# Learned estimates of DFT results for possibly hypothetical materials (not simulated directly)

| formula | space group | method | estimated onset above band gap [eV] |
|---|---|---|---|
| KMgGaF6 | Imma | ML-r2SCAN shifted to the HSE06 gap | 0.37 |
| K5NaInPSe6 | P21 | ML-r2SCAN+rVV10 shifted to the HSE06 gap | 0.07 |